Neural-network predictions for possibly hypothetical materials:

Mn<sub>3</sub>InGa<sub>7</sub>Co<sub>21</sub> in Fm-3m; ML-DFT (r2SCAN); imaginary part of the interband dielectric function at 1 eV: 29.3